Surrogate-model predictions

According to estimated r2SCAN+rVV10, copper(111) in contact with polar orthorhombic hafnia-type hafnium oxide (110) (remark: this method failed a lab check: a work of adhesion's change between two substrates) has a work of interfacial separation per unit area of 1.36 J m⁻². According to estimated r2SCAN+rVV10, AlInP2(100) [P-4m2] [zincblende (110)] covered by molybdenum diselenide (0001) [P6_3/mmc] has an interface separation energy of 0.3 J m⁻². According to estimated r2SCAN+rVV10, scandium niobate (110) [P2/c] covered by ThCu2P2(10-11) [P-3m1] has an interface separation energy of 1.07 J m⁻². According to estimated r2SCAN+rVV10, LiGa(100) [Fd-3m] covered by SrMg(111) [Pm-3m] has an interface separation energy of 1.43 J m⁻². According to estimated r2SCAN+rVV10, zirconia(110) [Fm-3m] covered by CdZnTe2(112) [P-4m2] [zincblende (110)] has an interface separation energy of 0.77 J m⁻². According to estimated r2SCAN+rVV10, PtSn(10-11) [P6_3/mmc] covered by titanium aluminide (110) [P4/mmm] has an interface separation energy of 3.08 J m⁻². According to estimated r2SCAN+rVV10, Au(001) on KBr(110) (rock salt structure) (remark: this method failed a lab check: a work of adhesion's change between two substrates) has a work of interfacial separation per unit area of 0.49 J m⁻². According to estimated r2SCAN+rVV10, Fm-3m HoS(100) on P6/mmm HfB2(11-20) has an interface separation energy of 2.12 J m⁻². According to estimated r2SCAN+rVV10, 4H SiC(0001)A on P63mc GaN(10-10) has an interface separation energy of 3.77 J m⁻². At the estimated r2SCAN+rVV10 level, indium monoselenide (0001) [P6_3/mmc] covered by aluminum diboride (0001) [P6/mmm] (remark: this method failed a lab check: work of separation) shows an interface separation energy of 0.35 J m⁻². At the estimated r2SCAN+rVV10 level, HfIr3(100) [Pm-3m] covered by platinum digermanide (110) [Pnnm] shows an interface separation energy of 4.05 J m⁻². According to estimated r2SCAN+rVV10, cadmium chloride (0001) [R-3m] covered by SrCaGe(100) [Pnma] has an interface separation energy of 0.41 J m⁻². According to estimated r2SCAN+rVV10, Cmcm Zr3AlN(021) on Fm-3m Ca(111) has an interface separation energy of 1.98 J m⁻². According to estimated r2SCAN+rVV10, R-3m Y2C(10-14) on Cmcm Pd3S(001) has an interface separation energy of 3.4 J m⁻². At the estimated r2SCAN+rVV10 level, phosphorus(010) [Cmce] covered by indium antimonide (110) [F-43m] shows an interface separation energy of 0.25 J m⁻². At the estimated r2SCAN+rVV10 level, InSbS3(001) [Pnma] covered by iridium(111) [Fm-3m] (remark: this method failed a lab check: work of separation) shows an interface separation energy of 1.74 J m⁻². At the estimated r2SCAN+rVV10 level, hafnium disulfide (0001) [P-3m1] covered by YPt2(111) [Fd-3m] (remark: this method failed a lab check: work of separation) shows an interface separation energy of 1.45 J m⁻². At the estimated r2SCAN+rVV10 level, NdCd(100) [Pm-3m] covered by Ti5Se4(110) [I4/m] shows an interface separation energy of 1.65 J m⁻². At the estimated r2SCAN+rVV10 level, Nb3Te(111) [Pm-3n] covered by Bi3Se4(0001) [R-3m] shows an interface separation energy of 2.87 J m⁻². According to estimated r2SCAN+rVV10, Ta5B6(010) [Cmmm] covered by rhodium(111) [Fm-3m] has an interface separation energy of 6.65 J m⁻². At the estimated r2SCAN+rVV10 level, KErS2(0001) [R-3m] covered by silver gallium selenide (101) [I-42d] shows an interface separation energy of 0.31 J m⁻². At the estimated r2SCAN+rVV10 level, Pd7Se2(001) [P2_1/c] covered by cobalt monogermanide (001) [C2/m] shows an interface separation energy of 3.52 J m⁻². According to estimated r2SCAN+rVV10, PtSn2(111) [Fm-3m] covered by niobium(110) [Im-3m] has an interface separation energy of 2.44 J m⁻². According to estimated r2SCAN+rVV10, PtSn2(111) [Fm-3m] covered by YIr2(111) [Fd-3m] has an interface separation energy of 2.55 J m⁻².